Within ML-hybrid DFT (HSE06), Na2SrZn2S4 (space group C2/m) is found to have an estimated band gap E_g of 3.2 eV.

Within ML-hybrid DFT (HSE06), Mg2MnSiO4(OH)2 (space group P21/c) is found to have an estimated band gap E_g of 4.3 eV.

Within ML-hybrid DFT (HSE06), Cs11Ba2Hg3Pb6F33 (space group P-3m1) is found to have an estimated band gap E_g of 3.5 eV.

Y2AgTe (space group Cmcm) was studied in ML-hybrid DFT (HSE06), where its estimated band gap E_g equals 0.0 eV.

BiYS (space group P2₁3) was studied in ML-GW (G0W0 from r²SCAN), where its estimated band gap E_g equals 1.1 eV.

La₂MgWO₆ (space group P-1) was studied in ML-hybrid DFT (HSE06), where its estimated band gap E_g equals 1.6 eV.

Within ML-hybrid DFT (HSE06), (H₃O)Cs(HSO₄)₂ (space group P2₁/c) is found to have an estimated band gap E_g of 7.6 eV.

C₁₆H₁₇ClO₂Ge (space group Cc) was studied in ML-hybrid DFT (HSE06), where its estimated band gap E_g equals 4.5 eV.

Rb3(SH)S (space group P21/c) was studied in ML-GW (G0W0 from r²SCAN), where its estimated band gap E_g equals 4.1 eV.

C₈H₁₁TiO₃W₂ (space group P-1) was studied in ML-hybrid DFT (HSE06), where its estimated band gap E_g equals 2.7 eV.

Rb₂NaTaS₄ (space group Fddd) was studied in ML-hybrid DFT (HSE06), where its estimated band gap E_g equals 3.7 eV.

Within ML-hybrid DFT (HSE06), Cd₂Sn₁₂Te₇S₇ (space group P2₁/c) is found to have an estimated band gap E_g of 0.7 eV.